Surrogate-model predictions

| crystal | symmetry | system | functional | result |
|---|---|---|---|---|
| GaAs | - | tantalum atom occupying a gallium lattice site complexed with a carbon atom occupying an arsenic lattice site | surrogate HSE06 | binding energy (positive if they attract) (between neutral defects) 1.36 eV |
| β-Si3N4 | P6_3/m | boron atom occupying a silicon lattice site complexed with a silver atom occupying a silicon lattice site | ML-estimated HSE06 | binding energy (positive if they attract) (between neutral defects) 0.99 eV |
| MgO | - | oxygen–magnesium divacancy | surrogate HSE06 | binding energy (positive if they attract) (v_Mg(-1) + v_O(+2) → v_Mg–v_O(+1)) 1.86 eV |
| HfSiO4 | I41/amd | La on Hf's site next to Mo on Hf's site | surrogate HSE06 | binding energy (positive if they attract) (La_Hf(-1) + Mo_Hf(-1) → La_Hf–Mo_Hf(-2)) -0.19 eV |
| β-Ga2O3 | C2/m | rhenium atom occupying a gallium lattice site complexed with a phosphorus atom occupying an oxygen lattice site | ML-HSE06 | binding energy (positive if they attract) (between neutral defects) 1.87 eV |
| wurtzite ZnO | P63mc | Al on Zn's site next to N on O's site | ML-estimated HSE06 | binding energy (positive if they attract) (Fermi level at the valence band's top) -1.44 eV |
| GaN | - | oxygen at an interstitial site complexed with a lanthanum atom occupying a gallium lattice site | ML-HSE06 | binding energy (positive if they attract) (between neutral defects) 0.48 eV |
| C | Fd-3m | interstitial Cu next to interstitial Mn | surrogate HSE06 | binding energy (positive if they attract) (Cu_i(+1) + Mn_i(+1) → Cu_i–Mn_i(+2)) 0.32 eV |
| CuAu-I ordered InGaAs2 | - | oxygen atom occupying an arsenic lattice site complexed with a boron atom occupying a gallium lattice site, an ordered alloy | surrogate HSE06 | binding energy (positive if they attract) (Fermi level at mid-gap) 0.03 eV |
| HfO2 | Pca2_1 | niobium atom occupying a hafnium lattice site complexed with a molybdenum atom occupying a hafnium lattice site | estimated HSE06 | binding energy (positive if they attract) (Mo_Hf(-2) + Nb_Hf(-1) → Mo_Hf–Nb_Hf(-3)) 0.1 eV |
| wurtzite AlN | P63mc | Mn on Al's site next to Zn on Al's site | estimated HSE06 | binding energy (positive if they attract) (Fermi level at the conduction band's bottom) -0.53 eV |
| HfZrO4 | Pc | vacancy on the zirconium sublattice complexed with an yttrium atom occupying a zirconium lattice site, an ordered alloy | ML-HSE06 | binding energy (positive if they attract) (Y_Zr(-1) + v_Zr(-1) → Y_Zr–v_Zr(-2)) 0.1 eV |
| diamond cubic Si | Fd-3m | Ge on Si's site next to interstitial Cl | ML-HSE06 | binding energy (positive if they attract) (Fermi level at mid-gap) -0.05 eV |
| monoclinic ZrO2 | P2_1/c | tungsten atom occupying a zirconium lattice site complexed with a fluorine atom occupying an oxygen lattice site | estimated HSE06 | binding energy (positive if they attract) (Fermi level at mid-gap) -0.38 eV |
| 4H-SiC | - | gallium atom occupying a silicon lattice site complexed with a bismuth atom occupying a silicon lattice site | ML-estimated HSE06 | binding energy (positive if they attract) (Bi_Si(+1) + Ga_Si(-1) → Bi_Si–Ga_Si(0)) 0.47 eV |
| zinc-blende InP | F-43m | Mn on In's site next to interstitial In | ML-HSE06 | binding energy (positive if they attract) (Mn_In(-1) + In_i(+2) → Mn_In–In_i(+1)) 1.64 eV |
| alpha-Al2O3 | - | lithium at an interstitial site complexed with a nitrogen atom occupying an oxygen lattice site | surrogate HSE06 | binding energy (positive if they attract) (N_O(+1) + Li_i(+1) → N_O–Li_i(+2)) -0.17 eV |
| InGaZnO4 | P2/m | sodium atom occupying a gallium lattice site complexed with a lanthanum atom occupying a gallium lattice site, an ordered alloy | ML-estimated HSE06 | binding energy (positive if they attract) (between neutral defects) 0.59 eV |
| rutile SnO2 | - | hydrogen at an interstitial site complexed with a silicon atom occupying a tin lattice site | estimated HSE06 | binding energy (positive if they attract) (Si_Sn(0) + H_i(+1) → Si_Sn–H_i(+1)) 0.49 eV |
| 2H-WS2 | - | carbon atom occupying a sulfur lattice site complexed with an arsenic atom occupying a sulfur lattice site | surrogate HSE06 | binding energy (positive if they attract) (As_S(-1) + C_S(0) → As_S–C_S(-1)) 0.51 eV |
| cubic Sc2O3 | Ia-3 | tantalum atom occupying a scandium lattice site complexed with a fluorine atom occupying an oxygen lattice site | ML-estimated HSE06 | binding energy (positive if they attract) (F_O(+1) + Ta_Sc(0) → F_O–Ta_Sc(+1)) 0.2 eV |
| α-quartz SiO2 | P3221 | Zr on Si's site next to interstitial C | surrogate HSE06 | binding energy (positive if they attract) (Fermi level at the conduction band's bottom) 1.09 eV |
| hexagonal La2O3 | - | chromium at an interstitial site complexed with a germanium atom occupying a lanthanum lattice site | surrogate HSE06 | binding energy (positive if they attract) (Ge_La(+1) + Cr_i(0) → Ge_La–Cr_i(+1)) 1.38 eV |
| zinc-blende ZnS | - | tellurium atom occupying a sulfur lattice site complexed with a sodium atom occupying a zinc lattice site | surrogate HSE06 | binding energy (positive if they attract) (Fermi level at mid-gap) 0.06 eV |
| Si2N2O | Cmc2_1 | sulfur atom occupying an oxygen lattice site complexed with a fluorine atom occupying an oxygen lattice site | surrogate HSE06 | binding energy (positive if they attract) (F_O(-1) + S_O(0) → F_O–S_O(-1)) 0.43 eV |
| h-BN | P6_3/mmc | beryllium at an interstitial site complexed with a niobium atom occupying a boron lattice site | surrogate HSE06 | binding energy (positive if they attract) (Nb_B(0) + Be_i(+1) → Nb_B–Be_i(+1)) 2.51 eV |
| zinc-blende SiGe | F-43m | palladium atom occupying a silicon lattice site complexed with a boron atom occupying a germanium lattice site, an ordered alloy | ML-HSE06 | binding energy (positive if they attract) (B_Ge(-1) + Pd_Si(-1) → B_Ge–Pd_Si(-2)) -0.29 eV |
| AlAs | - | vacancy on the aluminum sublattice complexed with a barium atom occupying an aluminum lattice site | estimated HSE06 | binding energy (positive if they attract) (Ba_Al(-1) + v_Al(-3) → Ba_Al–v_Al(-4)) -0.3 eV |
| Ge | - | hydrogen at an interstitial site complexed with substitutional fluorine | ML-estimated HSE06 | binding energy (positive if they attract) (F_Ge(+1) + H_i(-1) → F_Ge–H_i(0)) 2.35 eV |
| cubic Y2O3 | Ia-3 | Ti on Y's site next to Zn on Y's site | ML-predicted HSE06 | binding energy (positive if they attract) (Ti_Y(+1) + Zn_Y(0) → Ti_Y–Zn_Y(+1)) 0.54 eV |
| bixbyite In2O3 | Ia-3 | Se on O's site next to interstitial Fe | estimated HSE06 | binding energy (positive if they attract) (between neutral defects) 0.16 eV |
| ZnSe | - | indium atom occupying a zinc lattice site complexed with a barium atom occupying a zinc lattice site | ML-estimated HSE06 | binding energy (positive if they attract) (Ba_Zn(0) + In_Zn(+1) → Ba_Zn–In_Zn(+1)) 0.02 eV |